Estimates, from a fitted model

# ML-estimated room-temperature thermal conductivity [W/(m K)]; ML-estimated Debye temperature [K]; ML-estimated bulk modulus [GPa]
Nb4SiSe4 1.68 292 91
Ca0.83Zn0.17SnO3 3.07 518 163
Sc0.96Yb0.04BO3 (#167) 18.7 690 165
V2S5 (#19) 3.25 310 34.1
Au5Se2 7.9 117 58
SrFPbBiSe3 0.67 184 42.9
Tl3AgO2 1.12 122 26.6
AuBi3O6 1.37 241 86